# Machine-learning estimates for materials that may not exist

Ti₇Nb₄As₈Ru (P4/mbm) was studied in ML-r²SCAN, where its formation energy per atom equals -0.85 eV atom⁻¹.
Within ML-r²SCAN, NaY₃SiSe₇ (Pca2₁) is found to have a formation energy per atom of -1.69 eV atom⁻¹.